Every entry in this file is a machine-learned estimate of what the listed functional would return, not a calculated or measured result. Some random noise has been added.

In the case of a vacancy–Bi defect pair (V_C–Bi_C) in 3C-carborundum (No. 216), the binding energy of the complex for neutral pair from neutral constituents (isolated defects minus complex) from surrogate HSE06 is 2.39 eV.
Next is a complex of a copper atom occupying a zinc lattice site and an oxygen interstitial in ZnO, where surrogate HSE06 puts the E_bind for neutral pair from neutral constituents (isolated defects minus complex) at 0.8 eV.
Surrogate HSE06 binding energy Eb (energy released on pairing) for neutral pair from neutral constituents for a selenium-for-arsenic substitution paired with a hafnium-for-boron substitution (Se_As–Hf_B) in cubic boron monoarsenide: 0.8 eV.
Turning to Ag at the B position paired with a Mo interstitial defect in hexagonal BN, the surrogate HSE06 E_bind (isolated defects minus complex) for neutral defects amounts to about 6.1 eV.
The association energy (neutral defects, > 0 is attractive) obtained with surrogate HSE06 for a sodium–sulfur defect pair (Naᵢ–S(Se)) in 2H-tungsten diselenide is 0.4 eV.
When a nearest-neighbor Li<sub>Zn</sub>–Ba<sub>Zn</sub> pair in InGaZnO<sub>4</sub> (P2/m, ordered alloy phase) is treated with surrogate HSE06, the binding energy of the complex (neutral pair from neutral constituents, > 0 is attractive) is 0.6 eV.
For a defect pair of substitutional beryllium on the boron site and interstitial vanadium in hexagonal BN, the surrogate HSE06 pair binding energy for neutral defects (positive means attraction) is 4.5 eV.
The pair stabilization energy (energy saved by combining two neutral defects into a neutral complex) that surrogate HSE06 assigns to the nearest-neighbour configuration of substitutional F on the S site and the B adatom in monolayer MoS<sub>2</sub> is about 3.7 eV.
For the pairing energy (positive = bound) for neutral pair from neutral constituents for the lithium-gold pair (Li_Zn–Au_i) in ZnTe (F-43m), the surrogate HSE06 value is about 1.9 eV.
The binding energy (positive if they attract) (between neutral defects) obtained with surrogate HSE06 for a pair made of the gold interstitial and the manganese interstitial in cubic Y2O3 is 3.5 eV.
Within the surrogate HSE06 approximation, the binding energy (positive if they attract) (between neutral defects) for a niobium interstitial defect adjacent to vanadium on the tin site in α-tin(II) oxide (P4/nmm) takes the value 0.13 eV.
